Surrogate-model predictions

{"compound": "I-42m Cu2ZnSiTe4(110) on Pa-3 PtAs2(110)", "method": "estimated r²SCAN+rVV10", "work of separation W_sep [J m-2]": 0.96}
{"compound": "Pm-3m LaSn3(111) on P63/mmc GaSe(0001)", "method": "estimated r²SCAN+rVV10", "remark": "this method failed a lab check: work of separation", "work of separation W_sep [J m-2]": 0.44}